| formula | space group | method | predicted band gap [eV] |
|---|---|---|---|
| TlSbSeS | P-1 | ML-DFT-HSE06 | 1.27 |
| ordered Ca<sub>0.5</sub>Sr<sub>0.5</sub>Br<sub>2</sub> | C2/m, monoclinic | ML-G0W0 with spin-orbit coupling | 6.98 |
| F8 Hf1 V2 | C2/m, monoclinic | ML-GW (G₀W₀@r²SCAN) | 4.51 |
| Bi3 Ga1 S9 Si1 Zn1 | P-4m2, tetragonal | ML-DFT-HSE06 | 2.16 |
| Ge1 Rb4 Se4 | C2/c, monoclinic | ML-DFT-HSE06 | 2.79 |
| Cd1 Cu2 S4 Si1 | P2<sub>1</sub>/m, monoclinic | ML-DFT-HSE06 | 2.30 |
| Ca1 H6 Na1 Rh1 | F-43m, cubic | ML-DFT-HSE06 | 4.32 |
| Al1 Ca1 N1 O1 | Pmc2<sub>1</sub>, orthorhombic | an ML model of an optimally tuned hybrid with spin-orbit coupling | 4.87 |
| Na1 S1 | R-3m, rhombohedral | ML-DFT-HSE06 | 2.41 |
| Ba2 Ca2 O10 Sn3 | Cmce, orthorhombic | ML-DFT-HSE06 | 3.77 |
| Cr1 Ge1 Te3 | R-3, rhombohedral | ML-DFT-HSE06 | 0.82 |
| C<sub>8</sub>H<sub>9</sub>NO<sub>3</sub> | P2<sub>1</sub>, monoclinic | ML-DFT-HSE06 | 4.22 |
| ordered LaIn<sub>0.25</sub>Ga<sub>0.25</sub>Al<sub>0.5</sub>O<sub>3</sub> | R-3, rhombohedral | ML-DFT-HSE06 | 5.75 |
| Co2 Ga1 O9 Se1 Si1 | P1, triclinic | ML-DFT-HSE06 | 2.49 |
| In5 La5 O6 Se9 | P-1, triclinic | ML-DD-RSH-CAM with spin-orbit coupling | 2.37 |
| As2 Cs1 S3 | Pmmn, orthorhombic | ML-DFT-HSE06 | 2.43 |
| ZnPSeS2 | C2/m | ML-DFT-HSE06 | 2.77 |
| P2 Rb1 S7 Te1 | C2, monoclinic | ML-DFT-HSE06 | 1.35 |
| Ca3 Cu1 Pb21 Pd1 Rh1 Sn1 | F-43m, cubic | ML-DFT-HSE06 | 0.00 |
| Na3 Pu2 Sc1 Te6 | C2/m, monoclinic | ML-HSE06+D3 | 1.64 |
| Li7 O28 Ti8 Tl1 | P-1, triclinic | ML-DFT-HSE06 | 4.00 |
| Br3 F1 Hg2 | C2/m, monoclinic | ML-DFT-HSE06 | 3.03 |
| Cl8 Ga2 Sr1 | P2/c, monoclinic | ML-HSE06+D3 | 5.92 |
| AsPo2 | P21/c | ML-DFT-HSE06 | 0.15 |
| Bi3 Sc4 Te1 | Cmmm, orthorhombic | ML-HSEsol | 0.00 |
| C<sub>12</sub>H<sub>10</sub>Cl<sub>4</sub> | P-1, triclinic | ML-DFT-HSE06 | 4.45 |
| Al1 Ga1 Nb1 O6 Ra1 | Cm, monoclinic | ML-DFT-HSE06 | 1.93 |
| Ag6BeI12 | R-3 | ML-DFT-HSE06 | 0.00 |
| Na2 Se3 Si1 | Cc, monoclinic | ML-DFT-HSE06 | 3.19 |
| Bi1 Mo18 S5 Sb1 | C2/m, monoclinic | ML-DFT-HSE06 | 0.00 |
| Ag8Hf4(TaO4)(PO4)7 | P1 | ML-GW (G₀W₀@r²SCAN) | 4.65 |
| Sr5Co3WO12 | C2/c | ML-DFT-HSE06 | 1.55 |